Machine-learning estimates, not calculations

I-4 ZnAl$_2$Te$_4$ (100) with a Fdd2 Sr$_3$As$_4$ (110) overlayer by estimated r2SCAN+rVV10 -> ideal work of separation 0.82 J m-2
Fm-3m Li$_3$Sb (111) with a Fd-3m NdPt$_2$ (111) overlayer by estimated r2SCAN+rVV10 (remark: this method failed a lab check: work of separation) -> ideal work of separation 1.78 J m-2
In(101) on YTaO4(010) (M′-fergusonite structure) by estimated r2SCAN+rVV10 (remark: this method failed a lab check: a work of adhesion's change between two substrates) -> ideal work of separation 0.44 J m-2
Fm-3m Pd(100) on Cmcm ScGe(001) by estimated r2SCAN+rVV10 -> ideal work of separation 3.93 J m-2
Pm-3m YbPd (111) with an Im-3m Na (100) overlayer by estimated r2SCAN+rVV10 -> ideal work of separation 1.17 J m-2
Ccce AuSn4(001) on I4/mcm Fe2B(211) by estimated r2SCAN+rVV10 -> ideal work of separation 2.09 J m-2
Cmcm BaPd (010) with a Pnnm NiSb$_2$ (110) overlayer by estimated r2SCAN+rVV10 -> ideal work of separation 1.67 J m-2
F-43m CdTe (111)B with an I4/mcm Ir$_3$Si (101) overlayer by estimated r2SCAN+rVV10 (remark: this method failed a lab check: work of separation) -> ideal work of separation 1.79 J m-2